Machine-learning estimates, not calculations

Task: estimate the ML-estimated HSE06 result for the potassium–tungsten complex (K$_{\mathrm{i}}$–W$_{\mathrm{Hf}}$) in monoclinic HfO$_{2}$ (P2$_{1}$/c) (remark: shallow levels aren't counted).
Answer: transition level above valence band (+1/0) 4.5 eV